Values estimated by a neural network for materials that may not exist (not first-principles results)

When Fm-3m AgCl(100) on Pnma SrCO3(001) is calculated with ML-r2SCAN+rVV10 with HSE06 band edges, the ΔE_v (film relative to the substrate) is 1.19 eV.

We ran ML-r2SCAN+rVV10 with HSE06 band edges on R-3c InF3(10-11) on R-3m SrZrN2(10-14) and found that its ΔE_v (film relative to the substrate) is -5.42 eV.